# Neural-network predictions (not calculations)

At the ML-r2SCAN+rVV10 level, ordered Hf0.5Zr0.5Cl4 (Cc) shows a hole mass of 5.9 m_e.
According to ML-r2SCAN+rVV10, cubic Ge(100) on α-CdP2(100) (remark: this method failed a lab check) has a work of separation of 1.04 J/m².
According to ML-r2SCAN, a (310)-oriented Sn5As4 surface (I4/m) has a work function of 4.38 eV.
According to ML-r2SCAN, a-Zr66Fe18Ta16 (at.%) (remark: a learned potential made the glass) has a density of 8.16 g/cm³.
According to an ML model of a learned potential, non-crystalline Si0.45Mg0.31Sc0.24O1.201N0.246 has a density of 2.97 g/cm³.
According to ML-r2SCAN, Mo and Zr on each other's sites in Zr9Mo4O3 (P63/mmc) (charge: 0) has an energy to exchange two nearby atoms of 2.10 eV.
According to ML-r2SCAN, a (0001)-oriented LiAl2SnPdPb2 surface (P3m1) has a surface energy of 0.32 J/m².
At the ML-HSE06 level, a Be antisite on the S site in CsBePaS4 (P21/m) (remark: further charges may be stable) shows a transition level above valence band (+1/0) of 1.81 eV.
At the ML-r2SCAN+rVV10 level, Cu(001) on fluorite-structured CaF2(111) (remark: this method failed a lab check) shows a work of separation of 0.45 J/m².
At the ML-r2SCAN+rVV10 with HSE06 band edges level, Ir(111) on molybdite-structured MoO3(100) shows an electron barrier of 0.37 eV.
At the ML-r2SCAN with HSE06 band edges level, a substitutional Al impurity at the Si site in Hf3SiO8 (I-42m) (growth conditions most conducive to defect formation) (remark: further charges may be stable) shows a formation energy with Fermi level in mid gap of -0.70 eV.
According to ML-r2SCAN, the AlN(000-1)–PtBi interface has an interface energy of 2.02 J/m².
At the ML-r2SCAN level, a crystalline W3TaC4 gate electrode on Al2O3 (remark: a learned potential made the glass) shows a unrelaxed work of separation of 1.25 J/m².
At the ML-HSE06 level, a (001)-oriented MgZrV2O6 surface (P1) (from the bulk band edges) shows an ionization energy of 5.23 eV.
According to ML-r2SCAN+rVV10 with HSE06 band edges, cubic ZnGa2O4(110) on a tetragonal Ga2AsP(112) [zincblende (110)] substrate has a valence offset (film less substrate) of -3.14 eV.
According to ML-r2SCAN, a-W57Zr27Si16 (at.%) (remark: a learned potential made the glass) has a density of 12.73 g/cm³.
According to ML-HSE06, Lu2GeS5 (I212121) has an electronic permittivity of 5.50.
According to ML-r2SCAN, GaMg on amorphous HfO2 (remark: a learned potential made the glass; this method failed a lab check) has an effective work function of 3.33 eV.
At the ML-r2SCAN level, ordered Zr0.6Ti0.4 (C2/c) shows a shear modulus of 39.2 GPa.
At the ML-r2SCAN+rVV10 with HSE06 band edges level, cubic ScSe(100)/orthorhombic CaTiO3(010) (remark: this method failed a lab check) shows an electron barrier of 0.09 eV.
At the ML-r2SCAN level, LaTi2SiRu2 (I-4) shows an estimated band gap of 0.00 eV.
According to ML-HSE06, Y3AsTe2 (Immm) has an estimated band gap of 0.00 eV.
At the ML-r2SCAN level, Rb2Pr4HSeIBr10 (C2) shows an electronic permittivity of 3.53.
According to ML-r2SCAN+rVV10, CsLiGa2O4 (Pbca) (temperature: 300) has a mean lattice thermal conductivity with one isotope of each element at 300 K by the Boltzmann equation in r2SCAN of 1.85 W/(m K).